| Formula | Symmetry | System | Functional | Result |
|---|---|---|---|---|
| NaSr3RuO6 | R-3c | at 300 K | ML-DFT (r2SCAN) | median mean free path of heat carriers 35 nm |
| YPr₂Sn₂ | P4/nmm, No. 129 | - | ML-DFT (r2SCAN) | C_abs/V of a small sphere in water (400–700 nm) 16 μm²/μm³ |